Surrogate-model predictions

When Ti occupying one Hf site directly beside one Mo atom in place of a host Hf atom in monoclinic HfO2 is calculated with ML-HSE06 (remark: shallow levels aren't counted), the depth of the +1/0 level below the CBM is 2.43 eV.
When the +1 state of Mn atom at an interstitial site in 4H-SiC is calculated with ML-HSE06, the long-range migration barrier is 2.95 eV.
We ran estimated r2SCAN on interstitial Pd atoms carrying total charge +1 in AlN (space group P63mc) (wurtzite) and found that its diffusion barrier is 0.99 eV.
When the Sr_Al substitutional defect paired with I substituting for O at nearest-neighbour distance in θ-Al2O3 is calculated with ML-HSE06 (remark: shallow levels aren't counted), the transition level for +1/0 relative to the VBM is 1.45 eV.
When the Cl_N substitutional defect and a single Ge atom replacing Ga side by side in wurtzite GaN is calculated with ML-predicted HSE06, the binding energy (positive if they attract) (Fermi level at mid-gap) is -1.36 eV.